Task: estimate the ML-DFT (r2SCAN) result for paired Cu-on-Ge and Ge-on-Cu antisites in Cu6GeO8 (space group Fm-3m, #225) (charge: 0).
Answer: formation energy of a close antisite pair 1.73 eV